Approximate values from a learned model

Within ML-r²SCAN+rVV10, tetragonal CaO2(001) deposited on rhombohedral PrAlO3(10-14) (remark: this method failed a lab check) is found to have a separation work of 0.79 J/m². cubic LaS(100) deposited on cubic SiGe(110) was studied in ML-r²SCAN+rVV10 (remark: this method failed a lab check), where its separation work equals 1.66 J/m². Within ML-r²SCAN+rVV10, rhombohedral PdCoO2(01-15) deposited on rhombohedral MoS2(0001) (remark: this method failed a lab check) is found to have a separation work of 1.08 J/m². Within ML-r²SCAN+rVV10, P-4m2 AlInAs2(100) [zincblende (110)] on P42/mnm RuO2(100), fit 4 (remark: this method failed a lab check) is found to have a separation work of 2.16 J/m². rhombohedral LiRhO2(10-14) deposited on cubic NbRuSb(100) was studied in ML-r²SCAN+rVV10 (remark: this method failed a lab check), where its separation work equals 2.44 J/m². Within ML-r²SCAN+rVV10, hexagonal InN(0001)A deposited on cubic CsCl(110), lattice match 3 (remark: this method failed a lab check) is found to have a separation work of 0.63 J/m². Within ML-r²SCAN+rVV10, hexagonal CdS(11-20) deposited on trigonal La2O3(01-11) (remark: this method failed a lab check) is found to have a separation work of 0.74 J/m². cubic LaMg(100) deposited on cubic InAs(110) was studied in ML-r²SCAN+rVV10 (remark: this method failed a lab check), where its separation work equals 2.19 J/m².